Q: What does ML-r2SCAN+rVV10 give for Ta7NbFe7NiTe16 (Pm)?
A: The compression modulus is 40.8 GPa.

Q: What does ML-r2SCAN give for monoclinic Gd2(TeO3)3 (P2_1/c)?
A: The ε∞ is 4.03.

Q: What does an ML model of the study of a defect (r2SCAN, against HSE06's band edges) give for interstitial F in SiC (R3m) (remark: further charges may be stable)?
A: The defect formation energy for a midgap Fermi level, minimized over the allowed atomic chemical potentials is 5.30 eV.

Q: What does ML-r2SCAN+rVV10 give for rhombohedral LaH2F (R-3m)?
A: The predicted band gap Eg is 2.41 eV.

Q: What does ML-r2SCAN give for a crystalline TaZrN2/amorphous Al2O3 gate stack (remark: a learned potential made the glass)?
A: The work per unit area to separate the interface without relaxation is 1.06 J m⁻².

Task: estimate the ML model of the study of a defect (r2SCAN, against HSE06's band edges) result for Ni on Cu's site in CuBe2BS4 (Pmn21) (remark: further charges may be stable).
Answer: defect formation energy for a midgap Fermi level, minimized over the allowed atomic chemical potentials 0.51 eV

Task: estimate the ML-r2SCAN+rVV10 result for rhombohedral La2CTe (R-3m).
Answer: formation energy -1.02 eV/atom

Q: What does ML-r2SCAN with HSE06 band edges give for ScGa2 on Ge(111) (remark: this method failed a lab check)?
A: The Schottky barrier to the conduction band is 0.36 eV.

Q: What does ML-r2SCAN give for the (0001) surface of Ag5La2O6 (P-31m)?
A: The r²SCAN adsorption energy of OH is 1.29 eV.

Q: What does ML-r2SCAN give for a Pb/AlAs(001) Schottky contact?
A: The interfacial energy is 0.72 J m⁻².

Task: estimate the ML-r2SCAN+rVV10 result for tetragonal BaBiTe2F (P4/nmm).
Answer: conduction-band effective mass 0.166 m₀

Q: What does ML-r2SCAN give for a dilute Te dopant in beta-tungsten?
A: The solution energy referenced to the solute's elemental chemical potential is 3.04 eV.

Q: What does ML-r2SCAN+rVV10 give for trigonal Fr2PaF6 (P-3m1)?
A: The conduction-band effective mass is 10.3 m₀.

Q: What does ML-r2SCAN+U give for tetragonal Sr3Co2O6 (I4/mmm) (temperature: 300 K)?
A: The isotope-pure lattice thermal conductivity (LTC) is 5.6 W m⁻¹ K⁻¹.

Q: What does ML-r2SCAN give for cubic LaCaMgAl (F-43m)?
A: The shear modulus μ is 26.4 GPa.

Q: What does ML-r2SCAN give for xenotime-type ErAsO4?
A: The electronic contribution to the dielectric constant from r2SCAN is 3.36.

Q: What does an ML model of a dielectric-dependent hybrid+SOC give for the PbHfO3/PbHfxTi1−xO3 (x = 0.75) interface on a (001) AgTaO3 substrate (remark: this method failed a lab check)?
A: The valence-band offset (PbHfO3 minus PbHf0.75Ti0.25O3) is -0.04 eV.

Q: What does ML-r2SCAN give for an YAu/diamond(110) Schottky contact?
A: The interfacial energy is 3.60 J m⁻².

Q: What does ML-DD-r2SCANH with spin-orbit coupling give for hexagonal ScInO3 (P6_3cm)?
A: The predicted band gap Eg is 4.55 eV.

Task: estimate the ML-r2SCAN with HSE06 band edges result for a S interstitial in cubic MnV4S8 (F-43m) (at the defect's most favorable μ limit) (remark: further charges may be stable).
Answer: defect formation energy E^f for a mid-gap Fermi level 1.96 eV

Q: What does ML-r2SCAN+rVV10 give for rhombohedral MgSeO3·6H2O (R3)?
A: The hole effective mass mp* is 10.5 m₀.

Q: What does ML-r2SCAN give for cubic Ca13Mg3Pd2Au3 (Pm-3m)?
A: The formation energy is -0.42 eV/atom.

Q: What does ML-r2SCAN+rVV10 give for bilayer SnNCl (remark: this method failed a lab check)?
A: The work of separation is 0.231 J m⁻².

Task: estimate the ML-HSE06+SOC result for the Ge/Si1−xGex (x = 0.40625) interface on a (001) GaAs substrate (remark: this method failed a lab check).
Answer: valence-band offset (Ge minus Si0.59375Ge0.40625) 0.40 eV